| Crystal | Space group | Case | Functional | Remark | E_vac − E_VBM [eV] |
|---|---|---|---|---|---|
| K₂MnV₂O₇ | C2/c, no. 15 | (112)-oriented surface | ML-r²SCAN+rVV10 | - | 4.42 |
| Zn₃CaGa₈O₁₆ | P4̄m2, no. 115 | (103)-oriented surface | ML-r2SCAN meta-GGA | - | 6.07 |
| AgIn₂SbTe₂ | I4̄m2, no. 119 | (001)-oriented surface | ML-r2SCAN meta-GGA | - | 5.18 |
| Ga5Al3O12 | P21/m | (012) surface | ML-r²SCAN+U | - | 7.33 |
| Al3BH28C7N21O12 | P-1 | (010) surface | ML-r2SCAN meta-GGA | - | 6.13 |
| NaGaS2 | C2/c | (010) surface | ML-r2SCAN meta-GGA | - | 5.69 |
| GeGa2Te2S2 | C2 | (100) surface | ML-r²SCAN+rVV10 | - | 5.52 |
| CsAgCdS₂ | Cccm, no. 66 | (001)-oriented surface | ML-r²SCAN+rVV10 | - | 3.43 |
| AgFe₂S₃ | P2₁/c, no. 14 | (112)-oriented surface | ML-r²SCAN+rVV10 | - | 5.83 |
| CaAg₂HfO₄ | P4₂/nnm, no. 134 | (101)-oriented surface | ML-r2SCAN meta-GGA | - | 5.04 |
| BeNiAl₄O₈ | P6₃mc, no. 186 | (112̄0)-oriented surface | ML-r²SCAN+U | - | 6.35 |
| KBaPdTaO6 | Pnnm | (001) surface | ML-r²SCAN+rVV10 | - | 5.42 |
| Cr₃GeO₆ | R3̄, no. 148 | (21̄1̄3)-oriented surface | ML-r²SCAN+U | - | 5.45 |
| BaMnS₂ | Pnma, no. 62 | (100)-oriented surface | ML-r²SCAN+rVV10 | - | 4.72 |
| Sc₂SnO₄ | Pnma, no. 62 | (100)-oriented surface | ML-r2SCAN meta-GGA | - | 5.02 |
| InAlSe₃ | Pnma, no. 62 | (121)-oriented surface | ML-r2SCAN meta-GGA | - | 6.07 |
| Rb₂SiSb₂ | Ibam, no. 72 | (130)-oriented surface | ML-r2SCAN meta-GGA | - | 2.60 |
| Cu₃B₃Ge₂SbO₁₄ | P321, no. 150 | (101̄0)-oriented surface | ML-r2SCAN meta-GGA | - | 7.29 |
| Gd₃ScO₆ | R3̄, no. 148 | (213̄4)-oriented surface | ML-r2SCAN meta-GGA | - | 4.59 |
| CaTiSiF₂ | P3m1, no. 156 | (112̄0)-oriented surface | ML-r2SCAN meta-GGA | - | 4.13 |
| CuGaSiO₄(OH) | Fdd2, no. 43 | (111)-oriented surface | ML-r2SCAN meta-GGA | - | 6.55 |
| Ba₂H₃Cl | P3̄m1, no. 164 | (101̄1)-oriented surface | ML-r2SCAN meta-GGA | - | 4.22 |
| YNb3(PO4)6 | R3 | (11-20) surface | ML-r2SCAN meta-GGA | - | 8.14 |
| NaRhS₂ | R3m, no. 160 | (112̄0)-oriented surface | ML-r²SCAN+rVV10 | - | 4.51 |
| Al₂Cr₄Se₉ | P3̄c1, no. 165 | (101̄1)-oriented surface | ML-r2SCAN meta-GGA | - | 5.58 |
| RhSnF₆ | P1̄, no. 2 | (1̄12)-oriented surface | ML-r2SCAN meta-GGA | - | 7.10 |
| CaMgAsI | R-3m | (10-14) surface | ML-r²SCAN+rVV10 | - | 4.63 |
| CdRuO₃ | R3̄, no. 148 | (101̄0)-oriented surface | ML-r2SCAN meta-GGA | - | 4.78 |
| CdCr₃S₄ | P1̄, no. 2 | (010)-oriented surface | ML-r2SCAN meta-GGA | - | 4.83 |
| MgSiN₂ | Pmc2₁, no. 26 | (010)-oriented surface | ML-r²SCAN+rVV10 | - | 4.30 |
| Sr23Tm2Mg3O29 | P21/m | (101) surface | ML-r2SCAN meta-GGA | 4f levels left out | 3.74 |
| RbTaF₆ | R3̄, no. 148 | (112̄0)-oriented surface | ML-r2SCAN meta-GGA | - | 10.05 |